Estimates, from a fitted model

Columns: ML-estimated thermal conductivity [W/(m K)]; ML-estimated Young's modulus [GPa]
RbBiTe2 | 0.68 38.9
Fe2.68Co0.32TeO6 [R-3] | 2.93 122
TbNiSb0.5P0.5 | 6.8 138
RbCaCl3 | 1.56 31.2
Na3BP1.6N0.4 | 1.94 31.8
Na2BaMnV2O8 | 1.91 86
Ag4SBr2 | 0.241 23.5
CsPb0.9K0.23F2.77 | 0.62 30.9
Cd0.02Zn0.98Te | 8.2 60
Al2Tl3SbSe6 | 0.334 24.6
Li4ZnAs2 | 3.11 68
Si0.98Sn0.02 | 45.1 144
Al0.52In0.48As | 8.0 87
Zr2CuO5 | 4.34 186
Sr0.89Sn0.11Se | 1.57 68
Be3Cd6SiS11 | 1.82 69